According to ML-r²SCAN, ZrRh6Sn3Au (I4mm) has a visible light transmittance of a 10 nm film of 21.7 %. According to ML-r²SCAN, LaCr3N (Pm-3m) has an energy gain of the FM state over the most stable alternative spin configuration of -221 meV per magnetic atom. According to ML-r²SCAN, Au2Si3Bi (Cmcm) has an ω_p,max of 4.75 eV. According to ML-HSE06 with spin–orbit coupling, an In0.375Al0.625P/GaAs0.3125P0.6875 heterostructure grown on GaAs0.3125P0.6875(110) has an estimated E_g(GaAs0.3125P0.6875) of 2.07 eV. According to ML-r2SCAN+U, TbCrO4 (I4_122) has a mean atomic volume of 13.3 Å³/atom. According to ML-r²SCAN, Sr3Al2O7 (I4/mmm) has a lowest principal unscreened plasma frequency of 1.02 eV. According to ML-r²SCAN, Ca2Hf2Ti4S11 (P2/m) has an elastic tensor component C44 of 38.2 GPa. At the ML-r2SCAN+rVV10 level, Pu2Ag9Br11F6 (P3m1) shows an avg. Im ε_inter for λ from 800 to 2500 nm of 1.4. According to ML-r2SCAN with HSE06 band edges, a substitutional nitrogen impurity at the oxygen site (N_O) in SrY2Si3O10 (P-1) (in the growth regime where the defect forms most readily) (remark: further charges may be stable) has a formation energy (charge -1, Fermi level at VBM) of 4.83 eV. According to ML-r²SCAN, Hf8IrGe3 (P4/mmm) has a reflectance at 450 nm of 48.6 %. At the ML-r²SCAN level, V7Ag (I4/mmm) shows a visible light transmittance of a 10 nm film of 20.1 %. According to ML-r²SCAN, SrY5Co5Pd9 (Cmmm) has a Debye temperature θ_D of 273 K. At the ML-r2SCAN+rVV10 and r2SCAN level, CuYSiSe4 (I-4) shows a (e_31,f²/ε)_max of 5.52 GPa. At the ML-r²SCAN level, LaMg5SnPd8 (I4/mmm) shows a product of electrical resistivity ρ and carrier mean free path λ of 15.4 ×10⁻¹⁶ Ω m². At the ML-r2SCAN+rVV10 level, Ba6Al2ZnGa3Ir6 (Ibam) shows an ω_p,max of 2.76 eV. According to ML-r²SCAN, Ag2AsSe3 (Imm2) has a spectral extent of optical hyperbolicity of 0.487 eV. At the ML-r²SCAN level, IrPtAuIn (F-43m) shows a transverse speed of sound of 1.53 km/s. At the ML-r²SCAN level, Sc2Cu3Si (P6_3/mmc) shows a LSPR quality factor −ε′/ε″ (λ = 633 nm) of 0.11. At the ML-r2SCAN+rVV10 level, NdYTe (P4/nmm) shows a mean atomic volume of 29.8 Å³/atom. According to ML-r²SCAN, LiAlSiS4 (C222_1) (absolute temperature 300 K) has a percentage contribution of four-phonon processes to the scattering of heat-carrying phonons of 10.8. According to ML-r2SCAN+rVV10, against HSE06's band edges, a substitutional copper impurity at the tellurium site (Cu_Te) in ordered Mg0.5Cd0.5Te (P-4m2) has an ionization energy of the deepest defect level, measured from the nearer band edge of 0.99 eV. At the ML-HSE level, AmZnO(AsO4) (P-1) shows a refractive index (RI) of 1.89. According to ML-r²SCAN, YbSi2Ni5W (P-1) has an imaginary part of the relative permittivity at 633 nm of 22.7. According to ML-r²SCAN, La2RhW4Ge3 (P-4m2) has a solar absorptance α_s (opaque) of 45.6 %.